Estimates, from a fitted model

ML-estimated bulk modulus [GPa]:
YB2P2 = 117
Dy2SnTeO4 = 109
Na2ZnSn = 27.7
As0.01P0.99 = 25.6
Cd-Ag compound Cd0.4Ag0.6 = 81
Tm-Ho compound Tm0.9Ho0.1 = 45.1
Zn3InTe3ClO13 = 92
lithium neodymium tantalum oxide LiNd2TaO6 = 113
bismuth pyrostannate = 167
europium rubidium sulfide Eu2RbS3 = 45.2
Zr-Ti-Mo compound ZrTiMo [#227] = 139
sodium titanium oxide Na0.05Ti0.95O2 = 177
lanthanum calcium manganese oxide La0.2Ca0.8MnO3 [#62] = 181
rubidium tantalum oxide Rb2Ta4O11 [#167] = 121
Mo4O11.14F0.86 [Cmcm] = 61
nickel mononitride = 200
Hf-Ga-Cu compound Hf3Ga6Cu2 = 126
Al-V-Mo compound AlVMo = 185
Rb3SmAs2O8 = 47.4
Hf2O(TaO4)2 [C2/m] = 185
Ti6Sb2Zn = 114
gold palladium telluride Au0.19Pd0.81Te2 = 63
Ni-Mo compound Ni5Mo2 = 229
Al0.83Fe0.17NaO6Si2 = 131